Estimates, from a fitted model

ML-estimated polycrystalline bulk modulus [gigapascals]:
Ag3 Li1 O6 Pd2 is 97
Fe1 Li1 Mo1 Nd1 O6 is 120
Cu2La2Ge is 63
Cr3 S2 Si2 is 110
Al4Pt3Se9 is 38.0
Al2 O7 Rb2 Sb2 is 41.7
Cu₁.₉₂O₀.₇₈N₀.₂₁F₀.₀₉ is 104
Fe₀.₈₉Mg₁.₁₁NO₄ is 94
Al6 Ba1 Se10 is 36.2
Sr₀.₉Ca₀.₁H₂ is 40.5
Cr4 O3 is 153
cubic Ta2 Zr1 (Fd3̄m) is 148
Mg4 N3 is 123
Lu2 Sn2 Te7 is 28.4
Ba1 C1 O3 Sr1 is 62
cubic Sc₀.₉₂Zr₀.₀₈F₃.₁ (Pm3̄m) is 65
Ag2 Cs2 Se3 is 19.9
Ga2 O7 Sm2 Sr1 is 159
praseodymium pentaphosphide is 51
V0.89Cr0.11 is 168
Ca2 O3 is 106
Li1 Mo2 O3 Ti2 is 186
Cd1 O2 Pt1 is 161
In2 Na3 O8 Re1 is 93
Ba₃MoNb₀.₂₅Ta₀.₇₅O₈.₅ is 73
As1 Fe4 Li1 O8 is 129
Cs2 Ge1 O12 P4 is 41.0
InSe3B is 34.2
La2HfO5 is 131
Gd0.2Bi0.8CuO2.968 is 139
Zn₀.₈₉Be₀.₁₁Te is 53
K₃As₀.₄Ta₀.₆F₈ is 24.1